Provenance: each value below was estimated by a machine-learned model emulating the named method, and none was calculated or measured. Some random noise has been added.

Modelling Bi occupying one Ge site at an interface site in the IrGe/Ge(110) stack (remark: an idealized interface) with ML-r2SCAN, one finds that the dopant segregation energy (positive if the dopant prefers the semiconductor interior to every interface site) is -1.9 eV.
The binding energy (neutral pair relative to its separate neutral parts, positive if bound) that ML-HSE06 assigns to interstitial H and Sb on the O sublattice on neighbouring sites in rhombohedral LaAlO3 is 3.28 eV.
If ML-r2SCAN is used for an interstitial Zr atom at the boundary between Si(001) and a film of TaGe2 (remark: an idealized interface), the resulting interfacial segregation energy (energy at the preferred interface site, taking the semiconductor interior as zero) is -1.42 eV.
Modelling an interstitial O atom at the interface that Si(001) forms with amorphous In0.8Nb0.2O1.7 (remark: an idealized interface; a learned potential made the glass) with ML-r2SCAN, one finds that the segregation energy (energy change on moving the dopant from inside the semiconductor to its most stable interface site) is about -2.1 eV.
Question: For a complex of the La-on-B substitution and the B vacancy at nearest-neighbour separation in bulk hexagonal BN, what is the pair binding energy (energy of the isolated neutral defects minus that of the neutral pair) in ML-HSE06? Answer: about 3.8 eV.
Here the relaxed work of separation for Re(0001) deposited over 8.6e14 atoms/cm² of Mn on tugarinovite-type MoO2(-101) (remark: this method has passed no lab check, and failed one on pairs that react) is given by ML-r2SCAN+rVV10 as 3.20 J/m².
At the ML-HSE06 level, the defect-pair binding energy (all species neutral, positive for attraction) for a single Ni atom replacing Hf and an extra Hf atom between lattice sites side by side in polar orthorhombic HfO2 is 9.40 eV.
Applied to vanadium at a site normally held by Ge as a nearest neighbour of a single W atom replacing Ge in SiGe, ordered as zinc blende (the real alloy is random), ML-HSE06 gives the neutral-state binding energy as 1.3 eV.
